Rough figures, taken from calculations and perturbed at random

compound & symmetry & system & method & remark & result \\
\hline
alpha-Al2O3 & R-3c & Hf atom occupying an Al site next to interstitial H & approximate HSE06 & - & E_B (neutral) 3.89 eV \\
α-quartz SiO2 & - & extra Cu atom between lattice sites as a nearest neighbour of C at a site normally held by O & approximate HSE06 & - & ε(0/-1) referenced to the valence band edge 5.45 eV \\
bixbyite In2O3 & - & Ga_In substitutional defect in the first coordination shell of the F interstitial & approximate HSE06 & Ga_In–F_i can rearrange into a lower defect; F_i can rearrange into a lower defect & reaction energy gain for Ga_In(0) + F_i(-1) → Ga_In–F_i(-1) 0.24 eV \\
InGaZnO4 & P2/m & N on O's site next to Sn on In's site, an ordered alloy & approximate HSE06 & - & pair binding energy for a Fermi level at the conduction band's bottom 0.72 eV \\
zinc-blende GaP & F-43m & complex of S substituting for P and a vacancy on the P site & approximate HSE06 & the host may rearrange around S_P–v_P(0); S_P–v_P can rearrange into a lower defect; v_P can rearrange into a lower defect & binding energy for S_P(+1) + v_P(-1) → S_P–v_P(0) 0.42 eV \\
β-Ga2O3 & - & F in place of one O atom next to S substituting for O & approximate HSE06 & - & charge transition level (+3/+1) below the conduction band minimum 2.95 eV \\
wurtzite AlN & - & substitutional Hf on the Al site paired with substitutional Si on the Al site at nearest-neighbour distance & approximate HSE06 & the host may rearrange around Hf_Al–Si_Al(-2) & transition level above valence band (-1/-2) 4.97 eV \\
HfZrO4 & Pc & Y on Hf's site next to Y on Zr's site, an ordered alloy & approximate HSE06 & - & 0/-2 thermodynamic level (from VBM) 1.04 eV \\
GeO2 & P42/mnm & interstitial S [+2], rutile & approximate r2SCAN & - & migration enthalpy (along [1 1 0]) 2.17 eV \\
monoclinic HfO2 & - & In on Hf's site next to Sr on Hf's site & approximate HSE06 & the host may rearrange around In_Hf–Sr_Hf(-1) & thermodynamic -1/-3 level above the valence band 1.99 eV \\
Si & Fd-3m & W migration by the interstitial mechanism, diamond-cubic, charge 0 & approximate r2SCAN & At the highest saddle the closed shell isn't the lowest electronic state; If the spin changes on the way, to 2 unpaired electrons, the barrier in r2SCAN could be as low as 2.33 eV; If the spin changes on the way, to 2 unpaired electrons, the barrier in HSE06 could be as low as 2.27 eV; If the spin changes on the way, to 4 unpaired electrons, the barrier in r2SCAN in the smaller cell could be as low as 2.49 eV & kinetic barrier to long-range diffusion (in all three dimensions) 2.55 eV \\
4H-SiC & P63mc & As at a site normally held by Si in the first coordination shell of an extra C atom between lattice sites & approximate HSE06 & - & ε(+1/0) referenced to the valence band edge 2.07 eV \\
wurtzite BeO & - & nearest-neighbor pair of a H atom at an interstitial site and a vacant O site & approximate HSE06 & the atom fills the vacancy & ε(+1/-1) referenced to the valence band edge 7.24 eV \\
bixbyite Y2O3 & - & Zr at a site normally held by Y adjacent to Hf on the Y sublattice & approximate HSE06 & - & 0/-1 ionization level above the VBM 5.62 eV \\
diamond-cubic Ge & Fd-3m & complex of substitutional Bi on the Ge sublattice and substitutional In on the Ge sublattice & approximate HSE06 & - & binding energy (positive if they attract) (between neutral defects) 1.2 eV \\
rutile SnO2 & P42/mnm & C substituting for O & approximate HSE06 & - & transition level above valence band (+2/-1) 2.9 eV \\
W & Im-3m & vacancy-mediated zirconium diffusion, bcc, on W's site, paired with a vacancy of W & approximate r2SCAN & - & migration barrier (in all three dimensions) 2.05 eV \\
2H-MoS2 & P63/mmc & Ti_Mo substitutional defect and the Se_S substitutional defect on neighbouring sites & approximate HSE06 & - & depth of the -1/-2 level below the CBM 0.8 eV \\
hexagonal BN & - & nearest-neighbour configuration of the C-on-B substitution and an interstitial H atom & approximate HSE06 & - & energy released by the reaction C_B(+1) + H_i(-1) → C_B–H_i(0) 2.82 eV \\
C & Fd-3m & Mg_C-Sn_C pair & approximate HSE06 & - & -1/-2 ionization level above the VBM 5.74 eV \\
β-Si3N4 & - & Hf substituting for Si next to Si replacing a N atom & approximate HSE06 & Hf_Si–Si_N(+3) may not be converged & energy gain upon Hf_Si(0) + Si_N(+2) + h⁺ → Hf_Si–Si_N(+3) 3.02 eV \\
WS2 & - & interstitially diffusing N with charge 0, bulk 2H, unpaired electrons: 1 & approximate HSE06 & - & kinetic barrier to long-range diffusion (within the (0 0 1) plane) 2.44 eV \\
ZnTe & - & interstitially diffusing Sb carrying total charge -1, zinc-blende & approximate r2SCAN & The final single points moved r2SCAN's barrier by +0.14 eV, so it depends on the k-points, or on which electronic state a run finds & kinetic barrier to long-range diffusion (in all three dimensions) 0.7 eV \\
hexagonal La2O3 & - & 1NN complex of substitutional N on the O site with Al at a site normally held by La & approximate HSE06 & - & pair binding energy (Al_La(0) + N_O(-1) → Al_La–N_O(-1)) 0.51 eV \\
zircon, ZrSiO4 & - & complex of Al replacing a Si atom and an Al_Si substitution & approximate HSE06 & - & energy gain upon Al_Si(0) + Al_Si(0) → Al_Si–Al_Si(0) 0.83 eV \\
wurtzite GaN & - & nearest-neighbour pair of the Mn_Ga substitutional defect and a single N vacancy & approximate HSE06 & - & fixed-charge binding energy (q = -1) 1.35 eV \\
monoclinic ZrO2 & - & 1NN complex of Ga substituting for Zr with Ta at a site normally held by Zr & approximate HSE06 & the host may rearrange around Ga_Zr–Ta_Zr(+2); the host may rearrange around Ga_Zr(+1) & binding energy (attraction positive) for Ga_Zr(+1) + Ta_Zr(+1) → Ga_Zr–Ta_Zr(+2) -0.43 eV \\
zircon-type HfSiO4 & - & B on Si's site next to La on Hf's site & approximate HSE06 & - & stabilization energy of the pair in B_Si(-1) + La_Hf(-1) → B_Si–La_Hf(-2) -0.51 eV \\
rock-salt MgO & - & F substituting for O adjacent to Sc occupying one Mg site & approximate HSE06 & - & complex binding energy with E_F at the valence band's top -0.71 eV \\
wurtzite ZnO & P63mc & Ga on Zn's site next to interstitial H & approximate HSE06 & - & pair binding energy at total charge +2 -0.49 eV \\
WSe2 & P63/mmc & Ge migration by the interstitial mechanism, bulk 2H, charge 0, unpaired electrons: 2 & approximate r2SCAN & r2SCAN's barrier changed by -0.14 eV from the smaller supercell to the larger, so it may not be converged in the cell's size; If the spin changes on the way, to 0 unpaired electrons, the barrier in r2SCAN could be as low as 0.63 eV; If the spin changes on the way, to 0 unpaired electrons, the barrier in HSE06 could be as low as 0.56 eV & migration barrier (within the (0 0 1) plane) 0.87 eV \\
zinc-blende BAs & - & C_As-Si_As pair & approximate HSE06 & - & binding energy of the complex formed via C_As(-1) + Si_As(-1) → C_As–Si_As(-2) -0.31 eV \\